Na(110) on top of rock-salt NbN(100) was studied in ML-r2SCAN+rVV10, where its shortest interatomic distance across the interface equals 2.45 Å.
WN(10-10) on top of In2O3(100) was studied in ML-r2SCAN+rVV10, where its shortest interatomic distance across the interface equals 1.78 Å.
I4/mmm SnF4(001) on P63/m Si3N4(10-10) was studied in ML-r2SCAN+rVV10, where its shortest interatomic distance across the interface equals 1.62 Å.
Within ML-r2SCAN+rVV10, MgCN2(01-12) on top of BaMg2Sb2(0001) is found to have a shortest interatomic distance across the interface of 2.18 Å.
AlGaAs2(100) [zincblende (110)] on top of Si(111) was studied in ML-r2SCAN+rVV10, where its shortest interatomic distance across the interface equals 2.36 Å.
Within ML-r2SCAN+rVV10, Hf2Si(001) on top of Ba3P4(110) is found to have a shortest interatomic distance across the interface of 2.53 Å.
GaP(110) on top of TeO3(01-12) was studied in ML-r2SCAN+rVV10, where its shortest interatomic distance across the interface equals 1.68 Å.
Within ML-r2SCAN+rVV10, Bi2TeO6(010) on top of SrZnF4(112) is found to have a shortest interatomic distance across the interface of 2.12 Å.
MoB2(10-14) on top of BAsO4(100) was studied in ML-r2SCAN+rVV10, where its shortest interatomic distance across the interface equals 1.40 Å.
Within ML-r2SCAN+rVV10, BaMg2P2(10-11) on top of ZrPtGe(001) is found to have a shortest interatomic distance across the interface of 2.47 Å.
Re(10-10) on top of VN(100) was studied in ML-r2SCAN+rVV10, where its shortest interatomic distance across the interface equals 2.02 Å.
Within ML-r2SCAN+rVV10, CaI2(0001) on top of InP(110) is found to have a shortest interatomic distance across the interface of 3.68 Å.
Within ML-r2SCAN+rVV10, P63/mmc Ru2B3(10-11) on Pnnm Zr2Se(110), fit 3 is found to have a shortest interatomic distance across the interface of 2.28 Å.
Within ML-r2SCAN+rVV10, Pm-3m MgAg(110) on I4/mmm Ba2ZrS4(001) is found to have a shortest interatomic distance across the interface of 2.50 Å.
Within ML-r2SCAN+rVV10, Sc2C(01-11) on top of Si3Ge(112) [diamond structure (110)] is found to have a shortest interatomic distance across the interface of 1.90 Å.
CaHCl(001) on top of BaSrTi2O6(110) [perovskite (100)] was studied in ML-r2SCAN+rVV10, where its shortest interatomic distance across the interface equals 2.78 Å.
Within ML-r2SCAN+rVV10, CoAsS(120) on top of Cs2PtCl6(110), coincidence cell 2 is found to have a shortest interatomic distance across the interface of 2.36 Å.
Within ML-r2SCAN+rVV10, I4/mmm In(110) on Pmc21 InGaN2(010) [wurtzite (10-10)] is found to have a shortest interatomic distance across the interface of 2.21 Å.
In(110) on top of ZrSiSe(001) was studied in ML-r2SCAN+rVV10, where its shortest interatomic distance across the interface equals 3.04 Å.
Fm-3m ScAs(100) on Cmcm ZrSi2(010) was studied in ML-r2SCAN+rVV10, where its shortest interatomic distance across the interface equals 2.65 Å.
Within ML-r2SCAN+rVV10, PrOCl(001) on top of orthorhombic perovskite BaTiO3(010) is found to have a shortest interatomic distance across the interface of 2.61 Å.
YZn(100) on top of PbTe(100) was studied in ML-r2SCAN+rVV10, where its shortest interatomic distance across the interface equals 2.94 Å.
Within ML-r2SCAN+rVV10, TbZn(110) on top of HfSi2(001) is found to have a shortest interatomic distance across the interface of 2.52 Å.
P4/mmm CuAu(110) on Pbcn MgTe2O5(010) was studied in ML-r2SCAN+rVV10, where its shortest interatomic distance across the interface equals 1.98 Å.